# Neural-network predictions for possibly hypothetical materials (not calculations)

## Zn2Co (space group I4/mcm), (211) surface
ML-RPBE results
H adsorption energy (RPBE): -0.25 eV

## HfMnZn4 (space group F-43m, No. 216), (110) slab
ML-RPBE results
H adsorption energy (RPBE): -0.53 eV

## Ga2InAs3 (space group Pmn2_1, No. 31), (010) slab
an ML model of the study of adsorption in HSE06 (starting from r2SCAN+rVV10's structures) results
sulfur adsorption energy calculated with the HSE06 hybrid functional: 0.21 eV

## Ac2CdBe (space group Fm-3m, No. 225), (110) slab
ML-RPBE results
H adsorption energy (RPBE): -0.53 eV

## Te2O (space group P6_3mc, No. 186), (11-20) slab
ML-RPBE results
H adsorption energy (RPBE): 0.05 eV

## Pt3Sb (space group I4/mmm, No. 139), (103) slab
ML-DFT-r2SCAN results
r²SCAN ΔE_ads(F): 0.07 eV

## MgV2N3 (space group P63/mcm), (11-20) surface
ML-DFT-r2SCAN results
r²SCAN ΔE_ads(O): -1.72 eV

## LaAl2Sb2 (space group P4/nmm), (100) surface
an ML model of the study of adsorption in HSE06 (starting from r2SCAN's structures) results
sulfur adsorption energy calculated with the HSE06 hybrid functional: -1.85 eV

## Mg12Zn7Ca2 (space group P-3, No. 147), (0001) slab
ML-RPBE results
O adsorption energy (RPBE): -1.75 eV

## Y2SiO5 (space group Cmc2_1, No. 36), (010) slab
an ML model of the study of adsorption in HSE06 (starting from r2SCAN's structures) results
oxygen adsorption energy calculated with the HSE06 hybrid functional: 2.49 eV

## La11Ta3S18 (space group C2/c, No. 15), (100) slab
ML-RPBE results
C adsorption energy (RPBE): 3.50 eV

## AlGaFe5B2 (space group I-43m, No. 217), (110) slab
ML-RPBE results
O adsorption energy (RPBE): -0.93 eV

## VRuRhGe (space group I-4m2, No. 119), (213) slab
ML-RPBE results
O adsorption energy (RPBE): -1.00 eV

## VAu4 (space group I4/m, No. 87), (210) slab
ML-RPBE results
E_ads of CO (RPBE): -0.72 eV

## Ba8Hf2S11N8 (space group P63mc), (11-20) surface
ML-BEEF-vdW, on RPBE's structures results
adsorption energy ΔE_ads of CO calculated with the BEEF-vdW functional: -0.53 eV

## NiInHfS3 (space group P-1, No. 2), (10-1) slab
ML-RPBE results
E_ads of CO (RPBE): -0.52 eV

## CsIr2Ge2 (space group I4/mmm, No. 139), (001) slab
ML-BEEF-vdW, on RPBE's structures results
adsorption energy ΔE_ads of CO calculated with the BEEF-vdW functional: -0.35 eV

## La16Ti3In6Co7 (space group P-6c2), (10-12) surface
ML-DFT-r2SCAN results
r²SCAN ΔE_ads(Cl): -3.13 eV

## ordered Cu3PSe2.5S1.5 (space group P-1, No. 2), (011) slab
an ML model of the study of adsorption in HSE06+D4 (starting from r2SCAN's structures) results
HSE06-D4 Ead of H: 0.36 eV

## Ni2Ge (space group Pnma, No. 62), (100) slab
ML-RPBE results
E_ads of CO (RPBE): -1.42 eV

## BaCoO2 (space group Cmcm), (110) surface
an ML model of the study of adsorption in HSE06+D4 (starting from r2SCAN's structures) results
CO adsorption energy (HSE06+D4): -0.79 eV

## Nb2S3 (space group P2_1/m, No. 11), (10-1) slab
ML-BEEF-vdW, on RPBE's structures results
ΔE_ads of N* (DFT, BEEF-vdW): 0.60 eV

## CaGd4CeV6O24 (space group P-1), (010) surface
an ML model of the study of adsorption in HSE06 (starting from r2SCAN's structures) results
hydrogen adsorption energy calculated with the HSE06 hybrid functional: -1.19 eV

## Ca4La3Mg16Pd (space group Pmma, No. 51), (001) slab
ML-RPBE results
N adsorption energy (RPBE): -1.43 eV